Estimates for ideal, clean interfaces

Pt(001) on PtSi(210) (MnP structure); ML-r2SCAN+rVV10 (remark: this method has passed no lab check, and failed one on pairs that react); work of separation (WoS) 3.67 J/m²
Al (001)/zircon-structured YPO<sub>4</sub> (100); ML-r2SCAN+rVV10 (remark: this method failed a lab check: a work of adhesion's change between two substrates); work of separation (WoS) 0.77 J/m²
cubic Ti<sub>3</sub>InN (100)/orthorhombic Nd<sub>2</sub>S<sub>3</sub> (101) interface; ML-r2SCAN+rVV10 (remark: this method failed a lab check: work of separation); work of interfacial separation 1.78 J/m²
cubic Cu (110)/cubic HfB<sub>12</sub> (100) interface; ML-r2SCAN+rVV10; work of interfacial separation 3.34 J/m²
Pm-3m ScPd3(100) on C2/m Al2O3(100); ML-r2SCAN+rVV10 (remark: this method failed a lab check: work of separation); work of interfacial separation 1.23 J/m²
Ba(110) on SrF2(111) (fluorite structure); ML-r2SCAN+rVV10 (remark: this method failed a lab check: a work of adhesion's change between two substrates); work of separation (WoS) 0.37 J/m²
cubic CoSi<sub>2</sub> (110)/monoclinic Pd<sub>5</sub>B<sub>2</sub> (100) interface; ML-r2SCAN+rVV10; work of interfacial separation 3.34 J/m²
hexagonal Zr<sub>5</sub>Ge<sub>3</sub> (10-10)/cubic Ir<sub>2</sub>P (110) interface; ML-r2SCAN+rVV10; work of interfacial separation 4.39 J/m²
P63/mmc Ti2AlC(0001) on Fm-3m BaS(100); ML-r2SCAN+rVV10 (remark: this method failed a lab check: work of separation); work of interfacial separation 1.4 J/m²
P63/mmc Mg(0001) on Pnma SrH2(011); ML-r2SCAN+rVV10 (remark: this method failed a lab check: work of separation); work of interfacial separation 0.68 J/m²
cubic Al (100)/cubic LaTe (100) interface; ML-r2SCAN+rVV10; work of interfacial separation 1.23 J/m²
cubic DyH<sub>2</sub> (111)/monoclinic AlNbO<sub>4</sub> (20-1) interface; ML-r2SCAN+rVV10 (remark: this method failed a lab check: work of separation); work of interfacial separation 1.08 J/m²
cubic ThTe (100)/tetragonal YSi<sub>2</sub> (103) interface; ML-r2SCAN+rVV10; work of interfacial separation 3.06 J/m²
hexagonal AlB<sub>2</sub> (10-11)/cubic Li (100) interface; ML-r2SCAN+rVV10; work of interfacial separation 1.92 J/m²
tetragonal WSi<sub>2</sub> (110)/hexagonal HfB<sub>2</sub> (10-11) interface; ML-r2SCAN+rVV10; work of interfacial separation 3.92 J/m²
cubic Rh (111)/cubic ZrW<sub>2</sub> (110) interface; ML-r2SCAN+rVV10; work of interfacial separation 5.63 J/m²
monoclinic SrNb<sub>2</sub>O<sub>6</sub> (010)/SiC (110) (F-43m) interface; ML-r2SCAN+rVV10; work of interfacial separation 1.91 J/m²
orthorhombic Fe<sub>3</sub>C (010)/rhombohedral PtCoO<sub>2</sub> (0001) interface; ML-r2SCAN+rVV10; work of interfacial separation 6.18 J/m²
R-3 ScCl3(0001) on 4H SiC(0001)A; ML-r2SCAN+rVV10; work of interfacial separation 0.34 J/m²
trigonal Ti<sub>6</sub>O (10-10)/rhombohedral Ni<sub>3</sub>C (01-12) interface; ML-r2SCAN+rVV10; work of interfacial separation 5.77 J/m²
tetragonal TaNi<sub>2</sub> (001)/tetragonal Nb<sub>5</sub>Si<sub>3</sub> (100) interface; ML-r2SCAN+rVV10; work of interfacial separation 4.55 J/m²
cubic LaRu<sub>2</sub> (111)/cubic ZrIr<sub>3</sub> (111) interface; ML-r2SCAN+rVV10; work of interfacial separation 3.9 J/m²
Sr (111)/ilmenite-structured MgTiO<sub>3</sub> (10−14); ML-r2SCAN+rVV10 (remark: this method failed a lab check: a work of adhesion's change between two substrates); work of separation (WoS) 1.12 J/m²
cubic CoAl (111)/tetragonal TbPO<sub>4</sub> (100) interface; ML-r2SCAN+rVV10 (remark: this method failed a lab check: work of separation); work of interfacial separation 1.31 J/m²